A fitted model's guesses

* crystalline Nb3ScC4 on amorphous ZrO2 with 7 O/nm² between them: ML-r²SCAN (remark: a learned potential made the glass; this method failed a lab check) effective work function 3.79 eV
* melt-quenched amorphous GeSiSe (atomic ratio Ge:Si:Se = 17:31:52): ML-r2SCAN+rVV10 (remark: a learned potential made the glass) formation energy E_f -0.22 eV per atom
* In4HgP4S (R3m), N at the P position (N_P): ML-r2SCAN+rVV10 with HSE06 band edges (remark: further charges may be stable) (0/-) charge transition level above the VBM 1.30 eV
* DyTeO3Cl (Pnma), pair of Cl_O and O_Cl antisite defects, charge: 0: ML-r²SCAN formation energy of a close antisite pair 2.75 eV